# Values estimated by a neural network (not first-principles results)

[ML-HSE06+SOC] MgxZn1−xO (x = 0.1875)/MgxZn1−xO (x = 0.25) heterostructure on Al0.625Ga0.375N(0001) (remark: this method failed a lab check): CBM of Mg0.25Zn0.75O relative to Mg0.1875Zn0.8125O = 0.08 eV
[ML-HSE06+SOC] InxGa1−xAs (x = 0.5625)/AlAs1−xSbx (x = 0.375) heterostructure on In0.25Al0.75Sb(001) (remark: this method failed a lab check): CBM of AlAs0.625Sb0.375 relative to In0.5625Ga0.4375As = 0.91 eV
[ML-HSE06+SOC] AlxGa1−xAs (x = 0.4375)/ZnxMg1−xSe (x = 0.6875) heterostructure on GaAs0.0625P0.9375(110) (remark: this method failed a lab check): CBM of Zn0.6875Mg0.3125Se relative to Al0.4375Ga0.5625As = -0.03 eV
[ML-HSE06+SOC] AlAs0.875P0.125/GaAs0.3125P0.4375Sb0.25 on GaAs(001) (remark: this method failed a lab check): CBM of GaAs0.3125P0.4375Sb0.25 relative to AlAs0.875P0.125 = 0.26 eV